Machine-learning estimates, not calculations

surrogate r2SCAN+rVV10 run on cubic cobalt monosilicide (100)/hexagonal scandium diboride (10-11) stack finished: ideal work of separation (W_sep) = 3.2 J/m^2
surrogate r2SCAN+rVV10 run on P-6m2 LiPd(10-10) on F-43m GaAs(100) (remark: this method failed a lab check: work of separation) finished: ideal work of separation (W_sep) = 2.2 J/m^2
surrogate r2SCAN+rVV10 run on Pm-3n W(100) on R-3m CaCN2(11-20) (remark: this method failed a lab check: work of separation) finished: ideal work of separation (W_sep) = 1.4 J/m^2
surrogate r2SCAN+rVV10 run on tetragonal Ir3Si(001)/hexagonal scandium diboride (11-20) stack finished: ideal work of separation (W_sep) = 5.3 J/m^2
surrogate r2SCAN+rVV10 run on Ni(111) on Mo2B(101) (CuAl2 structure) (remark: this method has passed no lab check, and failed one on pairs that react) finished: separation work = 4.6 J/m^2
surrogate r2SCAN+rVV10 run on tetragonal cadmium tin arsenide (100)/tetragonal InGaAs2(001) [zincblende (100)] stack finished: ideal work of separation (W_sep) = 0.6 J/m^2
surrogate r2SCAN+rVV10 run on cubic LaMg(110)/AlB2-type yttrium disilicide (11-20) stack finished: ideal work of separation (W_sep) = 1.9 J/m^2
surrogate r2SCAN+rVV10 run on hexagonal titanium(0001)/rhombohedral ferric oxide (0001) stack (remark: this method failed a lab check: work of separation) finished: ideal work of separation (W_sep) = 3.8 J/m^2
surrogate r2SCAN+rVV10 run on tetragonal CuAu(101)/orthorhombic niobium monoboride (001) stack finished: ideal work of separation (W_sep) = 3.5 J/m^2
surrogate r2SCAN+rVV10 run on cubic yttrium phosphide (100)/fcc gold(110) stack finished: ideal work of separation (W_sep) = 1.7 J/m^2
surrogate r2SCAN+rVV10 run on tetragonal Ti5Te4(110)/WC-type molybdenum phosphide (10-10) stack finished: ideal work of separation (W_sep) = 1.3 J/m^2
surrogate r2SCAN+rVV10 run on scheelite calcium tungstate (001)/tetragonal barium tritelluride (001) stack finished: ideal work of separation (W_sep) = 0.3 J/m^2